Surrogate-model predictions for materials that may not exist (not simulated directly)

With ML-r2SCAN, we obtain for tetragonal Y2AgAu3Ga4 (#115) a plasma frequency of 5.5 eV.
With ML-r2SCAN+rVV10, we obtain for orthorhombic CoFeSe3 (#31) a plasma frequency of 1.6 eV.
With ML-r2SCAN, we obtain for tetragonal Y4Ni5Al (#123) a plasma frequency of 4.6 eV.
With ML-r2SCAN, we obtain for monoclinic Cr4SnTe8 (#8) a plasma frequency of 1.7 eV.
Calculations on Ti2MnTeRh2In2 (P-4m2) with ML-r2SCAN yield a plasma frequency of 2.3 eV.
With ML-r2SCAN, we obtain for tetragonal CeCo2P2 (#129) a plasma frequency of 2.6 eV.
With ML-r2SCAN, we obtain for orthorhombic MgSc2Zn2Pd4 (#74) a plasma frequency of 4.5 eV.
Calculations on rhombohedral SrLi2Co7Ir2 (#160) with ML-r2SCAN yield a plasma frequency of 3.7 eV.
Calculations on monoclinic Ca3LaFe3O10 (#12) with ML-r2SCAN+U yield a plasma frequency of 2.2 eV.
Calculations on rhombohedral CaAl8Cu3Au3 (#148) with ML-r2SCAN yield a plasma frequency of 4.6 eV.
Calculations on orthorhombic Sr3Sm3Ga4 (#38) with ML-r2SCAN yield a plasma frequency of 1.8 eV.
With ML-r2SCAN, we obtain for MnFeGe (P-3m1) a plasma frequency of 3.9 eV.
With ML-r2SCAN, we obtain for tetragonal TaCoGa4 (#123) a plasma frequency of 3.8 eV.
Calculations on trigonal Ba2YbAg4Au4 (#156) with ML-r2SCAN yield a plasma frequency of 3.2 eV.
With ML-r2SCAN, we obtain for HfPdZnIn (F-43m) a plasma frequency of 5.4 eV.
Calculations on monoclinic Ba2FeAg2 (#12) with ML-r2SCAN yield a plasma frequency of 1.8 eV.
With ML-r2SCAN, we obtain for La6YIn2 (C2/m) a plasma frequency of 2.4 eV.
With ML-r2SCAN, we obtain for tetragonal HfNi2B2 (#139) a plasma frequency of 5.5 eV.
With ML-r2SCAN, we obtain for tetragonal Ca5Zn4Ga (#123) a plasma frequency of 5.6 eV.
Calculations on rhombohedral Ca6Ge2P21Ru36Pt8 (#148) with ML-r2SCAN yield a plasma frequency of 2.0 eV.
With ML-r2SCAN, we obtain for orthorhombic Sc3SnTe2 (#70) a plasma frequency of 3.3 eV.
With ML-r2SCAN, we obtain for rhombohedral LiLa2V3S7 (#148) a plasma frequency of 0.6 eV.
Calculations on monoclinic Sr4Ho2Zn6Pt3 (#12) with ML-r2SCAN yield a plasma frequency of 3.2 eV.
With ML-r2SCAN, we obtain for tetragonal Nb4Cu2Sn3Sb3Pd8 (#115) a plasma frequency of 2.6 eV.
Calculations on trigonal Na2YGa2Si2Ir4 (#162) with ML-r2SCAN yield a plasma frequency of 4.2 eV.
With ML-r2SCAN+rVV10, we obtain for orthorhombic Tl6CuP5 (#59) a plasma frequency of 2.7 eV.
Calculations on orthorhombic Ti2Fe5Ge4 (#64) with ML-r2SCAN yield a plasma frequency of 1.8 eV.
With ML-r2SCAN, we obtain for tetragonal ordered Ta5.5Nb1.5V2Sn2 (#107) a plasma frequency of 2.6 eV.
Calculations on hexagonal Ca5Rh5Al2 (#194) with ML-r2SCAN yield a plasma frequency of 3.0 eV.
Calculations on monoclinic La6N2P3S (#12) with ML-r2SCAN+rVV10 yield a plasma frequency of 2.5 eV.
Calculations on Y4AlC (Cmc21) with ML-r2SCAN yield a plasma frequency of 1.8 eV.
Calculations on monoclinic PtGaGeSe6 (#8) with ML-r2SCAN yield a plasma frequency of 2.0 eV.